Properties predicted by machine learning (not simulated directly)

formula & theory & remark & electron barrier height [eV] \\
\hline
nickel oxide (100) contacted by Ta2AlC (0001) & ML-r2SCAN+rVV10 with HSE06 band edges & this method failed a lab check & 2.32 \\
Pbcn Mo2C(101) on P3121 AlPO4(0001) & ML-r2SCAN+rVV10 with HSE06 band edges & this method failed a lab check & 2.90 \\
ZrCoBi (110) contacted by trinickel silicide (100) & ML-r2SCAN+rVV10 with HSE06 band edges & this method failed a lab check & 0.47 \\
cubic germanium telluride (111) contacted by copper (100) & ML-r2SCAN+rVV10 with HSE06 band edges & this method failed a lab check & 0.22 \\
zinc silicate (21-31) contacted by tantalum disilicide (10-10) & ML-r2SCAN+rVV10 with HSE06 band edges & this method failed a lab check & 0.99 \\
indium monoselenide (0001) (P-6m2) contacted by LaGa2 (10-12) & ML-r2SCAN+rVV10 with HSE06 band edges & this method failed a lab check & 0.48 \\
GST (0001) contacted by tantalum diarsenide (100) & ML-r2SCAN+rVV10 with HSE06 band edges & this method failed a lab check & 0.10 \\
Imma BaAg2(112) on P-62m SrAs(10-10) & ML-r2SCAN+rVV10 with HSE06 band edges & this method failed a lab check & -0.11 \\
copper(I) sulfide (101) contacted by aluminum (111) & ML-r2SCAN+rVV10 with HSE06 band edges & this method failed a lab check & 0.58 \\
copper tantalum selenide (110) contacted by IrGe4 (10-10) & ML-r2SCAN+rVV10 with HSE06 band edges & this method failed a lab check & 1.22 \\
tungsten diselenide (0001) contacted by NbRh3 (111) & ML-r2SCAN+rVV10 with HSE06 band edges & this method failed a lab check & 0.55 \\
Fm-3m Pd(100) on P-43n Ag3PO4(100) & ML-r2SCAN+rVV10 with HSE06 band edges & this method failed a lab check & 0.52 \\
TaRuSb (100) contacted by FeNi3 (111) & ML-r2SCAN+rVV10 with HSE06 band edges & this method failed a lab check & 0.54 \\
lutetium oxide (110) contacted by Ta2Se (001) & ML-r2SCAN+rVV10 with HSE06 band edges & this method failed a lab check & 3.28 \\
lithium peroxide (10-10) contacted by thorium monoselenide (100) & ML-r2SCAN+rVV10 with HSE06 band edges & this method failed a lab check & 1.84 \\
Fm-3m ScSb(100) on I4/mmm Sm2O2Te(102), fit 3 & ML-r2SCAN+rVV10 with HSE06 band edges & this method failed a lab check; 4f levels left out & 0.96 \\